Estimates, from a fitted model

# ML-estimated fundamental band gap [electron-volts]; ML-estimated Debye temperature θ_D [kelvins]; ML-estimated static relative permittivity
Cu0.95Co0.05MoO4 | 2.1 383 14
ordered SrS0.8Se0.2 | 4.0 305 10
RbIn0.2Nd0.8O2 | 4.3 322 15
KBaCO3F | 6.3 297 12
Cu1.72Ag0.28CdPSe4 | 1.7 219 11
SrNiCr2O8 | 1.5 373 8
Cs2Zn(SnSe3)2 | 2.0 147 9
Cu3Bi2TeO9 | 1.8 333 18
In0.97La0.03V4O8 | 0.53 553 20
YLi9Sb6Sm2 | 0.50 299 21
CaB5.4Fe0.6 | 1.0 896 15
Lu0.8Ta0.2Se2 | 0.79 208 18
CsSnAsS5 | 2.3 185 11
ClH4CO4 | 6.8 281 4.6
Ca0.05Sr0.95Zn2N2 | 1.6 482 20
Ba2GdNa0.05Al0.95Te5 | 1.5 168 15